ML-r²SCAN gives triclinic Sr5Ga4GePd3 (P1) a reflectance (λ = 550 nm) of 52.8 %.